Surrogate-model predictions

Compound; Functional; Remark; Separation work [J/m^2]
InP(110) with a CuS₂(100) overlayer; ML-predicted r2SCAN+rVV10; this method failed a lab check: work of separation; 0.6
MoSi₂(101) with a TiRe(110) overlayer; ML-predicted r2SCAN+rVV10; -; 4.92
Ga₂Te₅(121) with a NiSb(0001) overlayer; ML-predicted r2SCAN+rVV10; this method failed a lab check: work of separation; 2.09
V₃Ge(100) with a Ta₂C(101̄0) overlayer; ML-predicted r2SCAN+rVV10; -; 5.63
FeNi₃(111) with a Ti₃AlC(100) overlayer; ML-predicted r2SCAN+rVV10; -; 4.25
P4/mmm FePt(001) on I4/mmm KAgO(110); ML-predicted r2SCAN+rVV10; this method failed a lab check: work of separation; 1.51
Rb₂SnCl₆(111) with a Ru₇B₃(0001) overlayer; ML-predicted r2SCAN+rVV10; this method failed a lab check: work of separation; 1.32
PdAs₂(110) with a TmAu(110) overlayer; ML-predicted r2SCAN+rVV10; -; 2.47
InGaAs₂(001) [zincblende (100)] with a Tl(0001) overlayer; ML-predicted r2SCAN+rVV10; this method failed a lab check: work of separation; 0.73
Im-3m Cs(110) on Im-3m Mo(110); ML-predicted r2SCAN+rVV10; -; 0.9
β-W(100) with a Nb₃Au(100) overlayer; ML-predicted r2SCAN+rVV10; -; 6.46
Pm-3m Cu3Au(100) on I4/mmm CaO2(001); ML-predicted r2SCAN+rVV10; this method failed a lab check: work of separation; 3.5
PrAlO₃(112̄0) with an Ir(110) overlayer; ML-predicted r2SCAN+rVV10; this method failed a lab check: work of separation; 2.27
KErS₂(101̄4) with an InP(110) overlayer; ML-predicted r2SCAN+rVV10; -; 0.61
RbDyO₂(101̄1) with a MgMoO₄(110) overlayer; ML-predicted r2SCAN+rVV10; -; 0.58
Pna21 MgSiN2(010) on P63mc AlN(10-10); ML-predicted r2SCAN+rVV10; -; 1.96